Machine-learning estimates, not calculations

crystal, method, remark, result
P-43m Cu3NbSe4(110) on Pnma PrScO3(001), ML-estimated r2SCAN+rVV10, -, ideal work of separation (W_sep) 1.07 J m⁻²
P63/mcm Zr5Al3C(10-10) on Pm-3m RbGeI3(110), ML-estimated r2SCAN+rVV10, this method failed a lab check: work of separation, ideal work of separation (W_sep) 1.23 J m⁻²
cubic Nb3Sn(100)/3C-Ag(100) junction, ML-estimated r2SCAN+rVV10, -, ideal work of separation (W_sep) 2.59 J m⁻²
rhombohedral Ag3AsSe3(11-20)/tetragonal BaO2(110) junction, ML-estimated r2SCAN+rVV10, -, ideal work of separation (W_sep) 0.48 J m⁻²
L12 Ni3Si(111)/cubic CuI(111)A junction, ML-estimated r2SCAN+rVV10, this method failed a lab check: work of separation, ideal work of separation (W_sep) 1.07 J m⁻²
hexagonal V2AlC(0001)/cubic ZrB12(111) junction, ML-estimated r2SCAN+rVV10, -, ideal work of separation (W_sep) 7.68 J m⁻²
C11b TaNi2(110)/cubic Co2MnSi(110) junction, ML-estimated r2SCAN+rVV10, -, ideal work of separation (W_sep) 4.48 J m⁻²
cubic Cs2TeBr6(100)/monoclinic PaOBr3(10-1) junction, ML-estimated r2SCAN+rVV10, -, ideal work of separation (W_sep) 0.2 J m⁻²
Chevrel-phase Mo3Te4(10-11)/cubic Ta3Al2C(100) junction, ML-estimated r2SCAN+rVV10, -, ideal work of separation (W_sep) 2.31 J m⁻²
tetragonal Nb4O5(100)/orthorhombic YSi(001) junction, ML-estimated r2SCAN+rVV10, -, ideal work of separation (W_sep) 2.39 J m⁻²
P42/mnm V8N(110) on P-4m2 AlInAs2(100) [zincblende (110)], ML-estimated r2SCAN+rVV10, this method failed a lab check: work of separation, ideal work of separation (W_sep) 2.87 J m⁻²
cubic TiW(111) [bcc (111)]/orthorhombic Ni3B(010) junction, ML-estimated r2SCAN+rVV10, -, ideal work of separation (W_sep) 5.61 J m⁻²
trigonal SiTe2(0001)/bcc Cs(110) junction, ML-estimated r2SCAN+rVV10, -, ideal work of separation (W_sep) 0.92 J m⁻²
monoclinic Nb2Se3(10-1)/cubic Mg3P2(110) junction, ML-estimated r2SCAN+rVV10, this method failed a lab check: work of separation, ideal work of separation (W_sep) 0.51 J m⁻²
orthorhombic Nb2B3(010)/M-GdNbO4(110) junction, ML-estimated r2SCAN+rVV10, this method failed a lab check: work of separation, ideal work of separation (W_sep) 1.61 J m⁻²
Cu3Au-type VIr3(100)/hexagonal NbN(10-11) junction, ML-estimated r2SCAN+rVV10, -, ideal work of separation (W_sep) 5.06 J m⁻²
Fm-3m Au(111) on Fd-3m Bi2Ir2O7(100), ML-estimated r2SCAN+rVV10, -, ideal work of separation (W_sep) 1.08 J m⁻²
tetragonal Nb5Se4(110)/trigonal Li2CeP2(0001) junction, ML-estimated r2SCAN+rVV10, this method failed a lab check: work of separation, ideal work of separation (W_sep) 0.58 J m⁻²
Fm-3m Pt(110) on Fm-3m CoSi2(110), ML-estimated r2SCAN+rVV10, -, ideal work of separation (W_sep) 4.8 J m⁻²
P63/mmc Ti(10-10) on P4/mmm CoPt(001), ML-estimated r2SCAN+rVV10, -, ideal work of separation (W_sep) 5.71 J m⁻²
body-centered cubic Nb(110)/tetragonal Sr4As2O(101) junction, ML-estimated r2SCAN+rVV10, this method failed a lab check: work of separation, ideal work of separation (W_sep) 1.57 J m⁻²
Rh(111) on top of TaSi2(0001) (C40 structure), ML-estimated r2SCAN+rVV10, "this method has passed no lab check, and failed one on pairs that react", separation work 5.2 J m⁻²
P-3m1 Ba3MgNb2O9(10-12) on P42/mnm GeO2(110), ML-estimated r2SCAN+rVV10, -, ideal work of separation (W_sep) 1.78 J m⁻²
NiAl(110) on top of PbF2(110) (fluorite structure), ML-estimated r2SCAN+rVV10, this method failed a lab check: a work of adhesion's change between two substrates, separation work 0.9 J m⁻²